Machine-learning estimates, not calculations

o-hafnium(IV) oxide (space group #29), beryllium-rhenium pair (Be$_{i}$–Re$_{Hf}$) | ML-predicted HSE06 | binding energy (positive if they attract) (Re_Hf(0) + Be_i(+2) → Re_Hf–Be_i(+2)): 0.33 eV
wurtzite GaN (space group P63mc), interstitial K next to interstitial Li | estimated HSE06 | binding energy (positive if they attract) (K_i(+1) + Li_i(+1) → K_i–Li_i(+2)): -0.28 eV
α-quartz silicon(IV) oxide, tellurium-sodium pair (Te$_{O}$–Na$_{Si}$) | ML-predicted HSE06 | binding energy (positive if they attract) (Na_Si(+1) + Te_O(+1) → Na_Si–Te_O(+2)): 7.34 eV
α-aluminum(III) oxide, lithium-gallium pair (Li$_{Al}$–Ga$_{Al}$) | ML-estimated HSE06 | binding energy (positive if they attract) (Ga_Al(0) + Li_Al(0) → Ga_Al–Li_Al(0)): 0.09 eV